Compound  Symmetry  System  Method  Remark  Result
a-Ge$_{51}$Sb$_{4}$Se$_{31}$Te$_{14}$  -  -  ML-r2SCAN with HSE06's shift  a learned potential made the glass; this method failed a lab check  estimated optical band gap (Tauc) 0.53 eV
ZnSe$_{0.9375}$Te$_{0.0625}$/Ge heterostructure, (001) orientation, at the in-plane lattice constant of GaAs  -  -  ML-HSE06 + spin-orbit coupling  this method failed a lab check  conduction band offset of Ge with respect to ZnSe$_{0.9375}$Te$_{0.0625}$ -0.09 eV
FeOCl-type zirconium nitride bromide  -  neutral N monovacancy, N-rich conditions  ML-r2SCAN meta-GGA  -  formation energy E$_{f}$ 4.15 eV
Ca$_{4}$Y$_{3}$ScTe$_{8}$  R-3m  -  ML-r2SCAN+rVV10  -  Drude plasma frequency 3.71 eV
K$_{3}$Zr$_{12}$TlSe$_{16}$  Pmm2  -  ML-DFT (PBEsol)  -  shear modulus 38.2 GPa
a-Si$_{0.6}$P$_{0.24}$Al$_{0.16}$O$_{2.04}$  -  -  ML-r2SCAN+rVV10  a learned potential made the glass  density (d) 2.30 g/cc
a-Ge$_{15}$S$_{21}$Te$_{64}$  -  -  ML-r2SCAN+rVV10  a learned potential made the glass  formation energy per atom 0.00 eV/atom
Ag3TeW5O15F5  R3  -  ML-r2SCAN meta-GGA  without LO-TO splitting  ω$_{max}$(Γ) 1011 1/cm
a-Ga$_{13}$Si$_{87}$  -  -  ML-r2SCAN+D3  a learned potential made the glass  formation energy per atom -0.48 eV/atom
Th$_{3}$Si$_{4}$  Immm  (103)-oriented surface  ML-r2SCAN meta-GGA  -  WF 3.51 eV
Mg$_{2}$SiN$_{4}$  P-4  Mg on the Si site  ML-r2SCAN with HSE06 band edges  further charges may be stable  (+/0) level relative to the valence band maximum 0.81 eV
a-Ge$_{17}$Se$_{72}$Te$_{11}$  -  -  ML-r2SCAN meta-GGA  a learned potential made the glass  static dielectric constant ε$_{0}$ 10.0
Pnnm Pd2B(110) on R-3m MgCN2(01-12), fit 2  -  -  ML-r2SCAN+rVV10 with HSE06 band edges  this method failed a lab check  electron Schottky barrier 2.57 eV
Sc2NiAg  Fm-3m  -  ML-r2SCAN meta-GGA  -  estimated band gap 0.00 eV
Tb$_{2}$SeO  I4$_{1}$/amd  -  ML-r2SCAN meta-GGA  4f levels left out  estimated band gap 0.00 eV
Ta$_{3}$Mn$_{2}$W$_{15}$  Pmm2  neutral W monovacancy, W-rich conditions  ML-r2SCAN meta-GGA  -  formation energy E$_{f}$ 3.21 eV
V2OF7  Pc  (210) surface, from the bulk band edges  ML-r2SCAN+U  -  E$_{vac}$ − E$_{VBM}$ 8.83 eV
YV3N4  R3m  (11-20) surface  ML-r2SCAN meta-GGA  -  E$_{surf}$ 1.24 J m-2
MgBe$_{2}$Te$_{3}$  Cc  Li replacing Mg  ML-r2SCAN with HSE06 band edges  further charges may be stable  (0/-) level relative to the valence band maximum 0.22 eV
NbAg3Br2Kr3F12  P1  -  ML-r2SCAN meta-GGA  -  valence-band hole effective mass 4.0 m0
Sb(0001) on LaScO3(100) (orthorhombic perovskite structure)  -  -  ML-r2SCAN+rVV10 with HSE06 band edges  -  electron Schottky barrier 3.17 eV
a-Mg$_{0.45}$Al$_{0.21}$Ta$_{0.21}$Si$_{0.13}$O$_{1.55}$  -  -  ML-r2SCAN meta-GGA  a learned potential made the glass  estimated energy gap including band tails 4.06 eV
Ti$_{8}$Si$_{7}$Ru$_{16}$W  C2/c  -  ML-HSE06 hybrid DFT  -  estimated band gap 0.20 eV
AlAs$_{0.6875}$P$_{0.3125}$/Al$_{0.5625}$Ga$_{0.4375}$As heterostructure, (001) orientation, at the in-plane lattice constant of AlP$_{0.6875}$Sb$_{0.3125}$  -  -  ML-HSE06 + spin-orbit coupling  this method failed a lab check  valence band offset of AlAs$_{0.6875}$P$_{0.3125}$ with respect to Al$_{0.5625}$Ga$_{0.4375}$As -0.35 eV